These calculated values have been blurred a little, so none is exact

Within approximate HSE06, a F dopant on an O site (F_O) in monoclinic zirconium dioxide (space group P21/c, monoclinic) is found to have a (+/0) level relative to the valence band maximum of 4.65 eV.
Within approximate HSE06, a pair made of an Y dopant on a Hf site and a P dopant on a Si site (Y_Hf–P_Si) in HfSiO4 (hafnium orthosilicate) (space group I41/amd, tetragonal) (remark: some electrons of P_Si–Y_Hf(-4) may be the host's own; P_Si–Y_Hf(-4) may not be converged) is found to have a (2−/4−) level relative to the valence band maximum of 6.83 eV.